Estimates from a network trained on simulations for possibly hypothetical materials (not simulated directly)

ScGa3Co2Cu (I4/mmm) / ML-r2SCAN / Young's modulus E 148 GPa
Y4CrGa12 (#229) / ML-r2SCAN / plasmonic figure of merit −ε′/ε″ at 633 nm 0.19
Zn0.5Cd0.5S–zinc selenide heterointerface, coherently strained to (110)-oriented GaAs0.4375Sb0.5625 / ML-HSE06 with spin–orbit coupling / estimated bandgap of Zn0.5Cd0.5S 1.95 eV
RuRhSi2 (#221) / ML-r2SCAN / net magnetization 0.131 T
AlV3O9 (#15), F_O defect / ML-r2SCAN with HSE06 band edges (remark: further charges may be stable) / donor ionization energy (+/0) 1.36 eV
Zr4ZnGa3 (#86) / ML-r2SCAN / ε2^inter(5 eV) 10.1
Na2CoSi3 (#62) / ML-r2SCAN / max. atomic moment 0.97 μ_B
Li5B2O2F9 (#4) / ML-r2SCAN / formation energy per atom including spin-orbit coupling -2.96 eV per atom